Compound & Method & Remark & Result \\
\hline
In$_{0.1875}$Al$_{0.1875}$Ga$_{0.625}$As/In$_{0.8125}$Ga$_{0.1875}$As$_{0.4375}$P$_{0.5625}$, strained to InP (001) & ML-HSE06+SOC & this method failed a lab check & valence band lineup (In$_{0.1875}$Al$_{0.1875}$Ga$_{0.625}$As measured from In$_{0.8125}$Ga$_{0.1875}$As$_{0.4375}$P$_{0.5625}$) 0.22 eV \\
In$_{0.25}$Ga$_{0.75}$As$_{0.8125}$P$_{0.1875}$/Zn$_x$Mg$_{1-x}$Se (x = 0.875), strained to GaAs (110) & ML-HSE06+SOC & this method failed a lab check & valence band lineup (In$_{0.25}$Ga$_{0.75}$As$_{0.8125}$P$_{0.1875}$ measured from Zn$_{0.875}$Mg$_{0.125}$Se) 1.07 eV \\